ML-r2SCAN meta-GGA gives AgRuY2 (P4/mmm) a plasmonic quality −ε1/ε2 at 633 nm of 0.22.
ML-r²SCAN+rVV10 predicts that H3N4NaO12 (R3) has a cohesive energy of 3.61 eV/atom.
ML-r²SCAN+rVV10 shifted to the HSE06 gap gives K6S2Se (Immm) a refractive index at 589 nm of 1.83.
ML-r²SCAN+rVV10 gives Fr2IORb (P21/c) a distance to the next conduction band of 1.06 eV.
ML-r2SCAN meta-GGA gives Ir2O15RhSr4Tl3 (R-3) an isochoric specific heat at 298 K of 0.305 J/(g K).
ML-r2SCAN meta-GGA predicts that AgLaPt4 (F-43m) has a permittivity at 633 nm (ε2) of 21.3.
ML-r²SCAN+rVV10 gives GaTa4Te4Ti4 (F-43m) a volume of 20.4 Å³ per atom.
ML-r2SCAN meta-GGA predicts that Cu5Hf3 (P4/mmm) has a permittivity at 633 nm (ε2) of 22.0.
ML-HSE06 hybrid DFT gives Ag2O6TeTi (P2/c) an estimated least direct gap of 2.64 eV.
ML-r2SCAN meta-GGA predicts that CuGaNiSc (P4mm) has a mean interband ε2 from 800 to 2500 nm of 30.2.
ML-r2SCAN meta-GGA gives Ge2PdRuY (I-4m2) an interband ε2 (1 eV) of 31.2.
ML-r²SCAN+rVV10 gives Cl24Mo4Rb7Tl (P21) a vibrational free energy (50 K) of 25.9 meV/atom.